Estimates, from a fitted model

For each compound: ML-estimated band gap E_g [eV]; ML-estimated modulus of rigidity [GPa]; ML-estimated energy of formation [eV/atom]
Zr0.8Y0.2Cl3 | 1.5 10 -2.1
Mn$_{0.15}$Sn$_{0.85}$O$_{2}$ | 3.3 100 -1.9
RbAg$_{0.04}$Cu$_{0.96}$PdF$_{5}$ | 2.4 17 -2.0
GaSb$_{0.66}$P$_{0.34}$ | 1.1 40 -0.32
YBi1.5Al0.5IO4 | 2.2 37 -2.3
HgTe2 | 0.8 15 -0.11
RbLa$_{2}$Ti$_{3}$H$_{5}$O$_{12}$ | 3.9 36 -2.6
CaLaGa$_{3}$O$_{7}$ | 4.7 43 -2.8
K2GaCoF6 | 4.2 36 -2.8
La$_{0.98}$Ca$_{0.2}$Fe$_{0.8}$O$_{3}$ | 2.2 76 -2.9
Zn$_{3.69}$Cd$_{0.31}$Se$_{4}$ | 2.6 27 -0.8
Rb$_{3}$HO$_{2}$ | 3.6 9 -1.4
Cs$_{1.7}$Rb$_{0.3}$MgCl$_{4}$ | 7.4 9 -2.3
LiBi3O4F2 | 3.3 29 -1.8
KSr2H5 | 4.1 20 -0.50
CrVS$_{4}$ | 0.57 30 -0.9
CsZr$_{1.2}$W$_{0.8}$O$_{6}$ | 3.6 49 -2.9
Cs$_{4}$ZrSn$_{2}$F$_{16}$ | 7.2 13 -3.2
Cu$_{1.95}$Na$_{0.05}$MoSe$_{4}$ | 1.3 16 -0.38
In0.72Ga0.28N [P63mc] | 1.4 69 -0.24
MgGe0.2Ti1.8P2O10 | 3.3 63 -2.9
Ba$_{2}$YVO$_{6}$ | 2.7 63 -3.3
ZnHo$_{2}$S$_{4}$ | 2.8 30 -2.0
GeH$_{6}$CI$_{2.25}$F$_{0.75}$O$_{3}$ | 3.2 5.6 -0.9